Rough figures, taken from calculations and perturbed at random.

Checked the approximate r²SCAN highest saddle-point energy for solute jumps for Ga migration by the vacancy mechanism in Si (Fd-3m, diamond-cubic, on Si's site, paired with a vacancy of Si, charge -1, unpaired electrons: 2) and got about 0.1 eV.
Going by approximate r²SCAN, the W_sep (unrelaxed) for crystalline Os/a-Al₂O₃, interfacial oxygen 7 nm⁻² (remark: a learned potential made the glass) should be 0.90 J m-2.
The short answer is that the approximate r2SCAN+rVV10 with HSE06 band edges valence-band edge of SrAu₂O₄ above that of GaN for I41/a SrAu2O4(100) on P63mc GaN(10-10) is -0.30 eV.
Estimated (0/+) level relative to the valence band maximum for Liᵢ–Mg_Si in alpha-quartz SiO₂ (approximate PBE0): 1.23 eV.
Approximate r2SCAN+rVV10 with HSE06 band edges conduction-band edge of KPrTe₂ above that of Ca₂Sn for a KPrTe₂(101̄4) (R3̄m)/Ca₂Sn(100) (Pnma) heterostructure (remark: 4f levels left out): about -0.7 eV.
